Surrogate-model predictions

We ran estimated r²SCAN+rVV10 on orthorhombic Cu2SnTe3 (121) on top of tetragonal Ta5Si3 (101) and found that its ideal work of separation is 2.84 J/m².